Machine-learning estimates.

ML-r²SCAN with HSE06's shift run on amorphous Ge23As15Se62 (remark: a learned potential made the glass; this method failed a lab check) finished: estimated Tauc gap = 1.61 eV
ML-r²SCAN with HSE06's shift run on amorphous Hf33Se27Te40 (remark: a learned potential made the glass; this method failed a lab check) finished: estimated Tauc gap = 1.62 eV
ML-r²SCAN with HSE06's shift run on a-Zr-B-O (cation ratio Zr:B = 93:7) (remark: a learned potential made the glass; this method failed a lab check) finished: estimated Tauc gap = 5.06 eV
ML-r²SCAN with HSE06's shift run on a-S-As-Sb (29 at.% As and 5 at.% Sb, balance S) (remark: a learned potential made the glass; this method failed a lab check) finished: estimated Tauc gap = 2.07 eV